{"formula": "Al2Ir3Si(102)", "sg": "No. 123", "xc": "ML-r2SCAN", "work function [eV]": 4.96}
{"formula": "Pd3Ca2(114)", "sg": "No. 71", "xc": "ML-r²SCAN+rVV10", "work function [eV]": 3.29}
{"formula": "La3GeC(310)", "sg": "No. 221", "xc": "ML-r²SCAN+rVV10", "work function [eV]": 2.48}
{"formula": "Ba2SrYS4", "sg": "P2/m", "case": "(111) surface", "xc": "ML-r²SCAN+rVV10", "work function [eV]": 1.82}
{"formula": "GaMgLi2(100)", "sg": "No. 129", "xc": "ML-r2SCAN", "work function [eV]": 3.54}
{"formula": "Ta2Sc2C3(40-1)", "sg": "No. 12", "xc": "ML-r2SCAN", "work function [eV]": 3.46}
{"formula": "W3Nb2Si4(10-1)", "sg": "No. 14", "xc": "ML-r2SCAN", "work function [eV]": 4.41}
{"formula": "Ce2Lu2Si4SnGe(11-2)", "sg": "No. 8", "xc": "ML-r2SCAN", "work function [eV]": 3.76}
{"formula": "Cu2MgCa3(010)", "sg": "No. 12", "xc": "ML-r2SCAN", "work function [eV]": 2.91}
{"formula": "FeRu", "sg": "Pmma", "case": "(100) surface", "xc": "ML-r2SCAN", "work function [eV]": 4.80}
{"formula": "AgPdHf(112)", "sg": "No. 107", "xc": "ML-r2SCAN", "work function [eV]": 3.89}
{"formula": "Cd9Ni4Y11(010)", "sg": "No. 65", "xc": "ML-r2SCAN", "work function [eV]": 3.37}
{"formula": "W7Ge3(001)", "sg": "No. 129", "xc": "ML-r2SCAN", "work function [eV]": 4.57}
{"formula": "Sn3Hf4Y2N3(100)", "sg": "No. 63", "xc": "ML-r2SCAN", "work function [eV]": 3.73}
{"formula": "Ca3SbSn3", "sg": "P-3m1", "case": "(0001) surface", "xc": "ML-r2SCAN", "work function [eV]": 2.72}
{"formula": "Al8Li63N8(0001)", "sg": "No. 156", "xc": "ML-r2SCAN", "work function [eV]": 3.10}